| Crystal | Theory | Electron barrier [eV] |
|---|---|---|
| interface between Ir(111) and ZnO(10−10) | ML-r2SCAN+rVV10 with HSE06 band edges | 0.52 |
| interface between Ag(111) and Ti-terminated CaTiO₃(010) | ML-r2SCAN+rVV10 with HSE06 band edges | 0.41 |
| La(111) on SnO2(110) (rutile structure) | ML-r2SCAN+rVV10 with HSE06 band edges | -0.58 |
| Ru(0001) on KTaO3(110) (cubic perovskite structure) | ML-r2SCAN+rVV10 with HSE06 band edges | -0.07 |
| interface between Ni(001) and BeAl₂O₄(101) | ML-r2SCAN+rVV10 with HSE06 band edges | 4.55 |
| interface between Co(0001) and CeO₂(111) | ML-r2SCAN+rVV10 with HSE06 band edges | 0.77 |
| RuAl(110) on Mg-ended KMgF3(001) (cubic perovskite structure) | ML-r2SCAN+rVV10 with HSE06 band edges | 4.43 |
| Rh(001) on Li2SiO3(100) (lithium metasilicate structure) | ML-r2SCAN+rVV10 with HSE06 band edges | 3.35 |
| interface between Mg(0001) and α-silicon nitride-structured Si₃N₄(0001) | ML-r2SCAN+rVV10 with HSE06 band edges | 3.49 |
| interface between Al₃Sc(111) and La₂O₃(0001) | ML-r2SCAN+rVV10 with HSE06 band edges | 1.48 |
| interface between Ru(0001) and CaMoO₄(001) | ML-r2SCAN+rVV10 with HSE06 band edges | 0.82 |
| interface between Ce(001) and LaScO₃(100) | ML-r2SCAN+rVV10 with HSE06 band edges | 1.28 |
| interface between NiAl(110) and NaCl(110) | ML-r2SCAN+rVV10 with HSE06 band edges | 3.05 |
| interface between Ag(111) and BeO(10−10) | ML-r2SCAN+rVV10 with HSE06 band edges | 5.25 |
| interface between Sn(100) and ZnO(11−20) | ML-r2SCAN+rVV10 with HSE06 band edges | -0.14 |
| Rh(001) on ZrO2(210) (polar orthorhombic hafnia structure) | ML-r2SCAN+rVV10 with HSE06 band edges | 2.47 |